Calculated results with some random noise added

approximate hybrid DFT (HSE06) run on ferroelectric orthorhombic hafnia, vacancy-H pair (V_{Hf}–Hᵢ) (remark: v_Hf can rearrange into a lower defect) finished: binding energy (positive if they attract) (v_Hf(-2) + H_i(+1) → v_Hf–H_i(-1)) = 1.84 eV
approximate hybrid DFT (HSE06) run on 4H-silicon carbide, C-Cl pair (C_{Si}–Cl_{C}) (remark: C_Si–Cl_C(-1) can rearrange into a lower defect; C_Si–Cl_C can rearrange into a lower defect) finished: binding energy (positive if they attract) (Fermi level at the conduction band's bottom) = 2.3 eV